Formula, Theory, Remark, Work of separation [J/m²]
film of SnF4(001) on FeSe2(010), ML-r2SCAN+rVV10, this method failed a lab check, 0.48
Fm-3m Fe3Al(111) on P4/nmm NOF(001), ML-r2SCAN+rVV10, this method failed a lab check, 2.50
"film of GaS(0001) on GaAs(111)A, lattice match 2", ML-r2SCAN+rVV10, this method failed a lab check, 0.32
film of KCl(100) on cubic ZnS(110), ML-r2SCAN+rVV10, this method failed a lab check, 0.22